Values estimated by a neural network for known or invented materials.

[ML-r2SCAN meta-GGA] amorphous NiAlB (atomic ratio Ni:Al:B = 52:24:24, 2.339 g/cc) (remark: a learned potential made the glass): static relative permittivity = 15
[ML-r2SCAN meta-GGA] amorphous NaN (atomic ratio Na:N = 56:44, 2.385 g/cc) (remark: a learned potential made the glass): static relative permittivity = 12
[ML-r2SCAN meta-GGA] amorphous Hf–Y–O–N (34 at.% Hf, 4.2 at.% Y, 36.4 at.% O and 25.3 at.% N) (remark: a learned potential made the glass): static relative permittivity = 24
[ML-r2SCAN meta-GGA] amorphous Si75Al23Hf2 oxide (remark: a learned potential made the glass): static relative permittivity = 4.5
[ML-r2SCAN meta-GGA] amorphous Ta–Nb–Ca–Zr–O (13.3 at.% Ta, 9.9 at.% Nb, 4.7 at.% Ca, 3.1 at.% Zr and 69 at.% O) (remark: a learned potential made the glass): static relative permittivity = 19
[ML-r2SCAN meta-GGA] amorphous In–Si–Mg–O (22.9 at.% In, 12.2 at.% Si, 3.1 at.% Mg and 61.8 at.% O) (remark: a learned potential made the glass): static relative permittivity = 11
[ML-r2SCAN meta-GGA] amorphous Si87Al8B5 oxynitride with 45% N (remark: a learned potential made the glass): static relative permittivity = 6.0
[ML-r2SCAN meta-GGA] amorphous Al–Si–Na–O (16.1 at.% Al, 14.5 at.% Si, 10.8 at.% Na and 58.6 at.% O) (remark: a learned potential made the glass): static relative permittivity = 6.1